compound  functional  remark  electron barrier [eV]
rock-salt PaN(111) deposited on TiO2(112) [I41/amd]  ML-r2SCAN+rVV10 with HSE06 band edges  this method failed a lab check  0.12